# ML estimates for materials that may not exist

Formula & Space group & Functional & Predicted bandgap [eV] \\
\hline
Pt$_{2}$CoKO$_{6}$ & P$\bar{3}$1m & ML-r2SCAN+U & 2.41 \\